Machine-learning estimates, not calculations

* film of Na (100) [Im-3m] on Fe (111) [Im-3m]: ML-r2SCAN+rVV10 work of separation (WoS) 1.23 J/m^2
* film of CaF2 (111) [Fm-3m] on GaAs (111)B [F-43m]: ML-r2SCAN+rVV10 work of separation (WoS) 0.48 J/m^2
* film of Pr (0001) [P63/mmc] on LaCd (111) [Pm-3m]: ML-r2SCAN+rVV10 work of separation (WoS) 1.74 J/m^2
* Ni(111) on In2O3(0001) (corundum structure): ML-r2SCAN+rVV10 (remark: this method failed a lab check: a work of adhesion's change between two substrates) interfacial cleavage energy 1.58 J/m^2
* film of Rh (111) [Fm-3m] on Ca2Ge (001) [Pnma]: ML-r2SCAN+rVV10 (remark: this method failed a lab check: work of separation) work of separation (WoS) 2.68 J/m^2
* film of NiAl (110) [Pm-3m] on Na2S (110) [Fm-3m]: ML-r2SCAN+rVV10 (remark: this method failed a lab check: work of separation) work of separation (WoS) 0.67 J/m^2
* film of PrCd (100) [Pm-3m] on AlO2H (100) [Pnma]: ML-r2SCAN+rVV10 (remark: this method failed a lab check: work of separation) work of separation (WoS) 0.74 J/m^2
* film of HfIr3 (100) [Pm-3m] on AlGaAs2 (112) [P-4m2] [zincblende (110)]: ML-r2SCAN+rVV10 (remark: this method failed a lab check: work of separation) work of separation (WoS) 3.71 J/m^2
* film of CuAl (11-2) [C2/m] on Cu2O (110) [Pn-3m]: ML-r2SCAN+rVV10 (remark: this method failed a lab check: work of separation) work of separation (WoS) 2.39 J/m^2
* P21/m Nb2Se3(10-1) on Fm-3m Al(100): ML-r2SCAN+rVV10 work of separation (WoS) 0.74 J/m^2
* film of Fe3Al2Si4 (010) [Cmcm] on Sn (110) [I41/amd]: ML-r2SCAN+rVV10 work of separation (WoS) 2.06 J/m^2
* film of TaN (10-10) [P-6m2] on CaS (100) [Fm-3m]: ML-r2SCAN+rVV10 (remark: this method failed a lab check: work of separation) work of separation (WoS) 0.51 J/m^2
* Sc (0001) deposited on δ-MoN-structured MoN (10−11): ML-r2SCAN+rVV10 (remark: this method has passed no lab check, and failed one on pairs that react) interfacial cleavage energy 4.11 J/m^2
* film of RbLaS2 (10-14) [R-3m] on C (110) [Fd-3m]: ML-r2SCAN+rVV10 work of separation (WoS) 0.86 J/m^2
* film of PbTiO3 (100) [Pm-3m] on La2O2Te (102) [I4/mmm]: ML-r2SCAN+rVV10 work of separation (WoS) 1.61 J/m^2
* CuZn (110) deposited on Sr-terminated orthorhombic perovskite-structured SrHfO3 (101): ML-r2SCAN+rVV10 (remark: this method failed a lab check: a work of adhesion's change between two substrates) interfacial cleavage energy 1.05 J/m^2
* Fm-3m Co2FeAl(111) on P-3m1 MgBe2N2(0001): ML-r2SCAN+rVV10 (remark: this method failed a lab check: work of separation) work of separation (WoS) 1.34 J/m^2
* Pm-3m FeCo(110) on Pm-3m NbIr3(110): ML-r2SCAN+rVV10 work of separation (WoS) 5.12 J/m^2
* film of NbIr3 (111) [Pm-3m] on MoO2 (010) [P21/c]: ML-r2SCAN+rVV10 work of separation (WoS) 2.82 J/m^2
* film of Pt (111) [Fm-3m] on Ba5Nb4O15 (0001) [P-3m1]: ML-r2SCAN+rVV10 (remark: this method failed a lab check: work of separation) work of separation (WoS) 0.78 J/m^2
* film of P (010) [Cmce] on RuAl2 (001) [Fddd]: ML-r2SCAN+rVV10 work of separation (WoS) 1.47 J/m^2
* TiN (001) deposited on rutile-structured SnO2 (110): ML-r2SCAN+rVV10 (remark: this method failed a lab check: a work of adhesion's change between two substrates) interfacial cleavage energy 2.06 J/m^2
* V (110) deposited on SiO2 (0001) (quartz type): ML-r2SCAN+rVV10 (remark: this method failed a lab check: a work of adhesion's change between two substrates) interfacial cleavage energy 0.31 J/m^2
* film of NiAl (110) [Pm-3m] on PdCoO2 (01-15) [R-3m]: ML-r2SCAN+rVV10 work of separation (WoS) 2.84 J/m^2
* film of AlP (110) [F-43m] on Li2AgSb (110) [F-43m]: ML-r2SCAN+rVV10 work of separation (WoS) 0.8 J/m^2
* Fm-3m Co2MnSi(110) on Pm-3m Na3OCl(110): ML-r2SCAN+rVV10 (remark: this method failed a lab check: work of separation) work of separation (WoS) 0.68 J/m^2
* film of BaAg5 (11-21) [P6/mmm] on YGa2 (10-11) [P6/mmm]: ML-r2SCAN+rVV10 work of separation (WoS) 1.77 J/m^2
* film of NbP (001) [I41md] on AlTi4N3 (0001) [P63/mmc]: ML-r2SCAN+rVV10 work of separation (WoS) 4.56 J/m^2
* film of TaSi2 (0001) [P6422] on NbSe2 (0001) [P63/mmc]: ML-r2SCAN+rVV10 work of separation (WoS) 1.39 J/m^2
* film of NbIr (110) [P4/mmm] on MoS2 (0001) [P63/mmc]: ML-r2SCAN+rVV10 (remark: this method failed a lab check: work of separation) work of separation (WoS) 1.83 J/m^2
* Pm-3m HfRu(110) on P63/mmc SrAgP(10-10): ML-r2SCAN+rVV10 (remark: this method failed a lab check: work of separation) work of separation (WoS) 1.72 J/m^2
* film of Au (100) [Fm-3m] on HfTe2 (0001) [P-3m1]: ML-r2SCAN+rVV10 work of separation (WoS) 0.79 J/m^2